Cs2NaSbBr6 (space group Fm-3m) | ML-HSE06 | predicted band gap 3.25 eV